Rough figures, taken from calculations and perturbed at random

Q: What does approximate HSE give for Si on Hf's site next to Ti on Hf's site in HfO2 (space group Pca21)?
A: The binding energy for (Si_Hf-Ti_Hf) (q = -1) formed from Si_Hf (q = 0) + Ti_Hf (q = -1) (energy cost of separating the pair) is 0.31 eV.

Q: What does approximate HSE give for Ga on Si's site next to interstitial O in 4H-SiC (space group P63mc)?
A: The binding energy for (Ga_Si-O_i) (q = -1) formed from Ga_Si (q = -1) + O_i (q = 0) (energy cost of separating the pair) is -0.22 eV.